Machine-learning estimates, not calculations

W(111) [Pm-3n]/W2C(101) [Pbcn] was studied in ML-r2SCAN+rVV10, where its work of separation equals 6.12 J/m².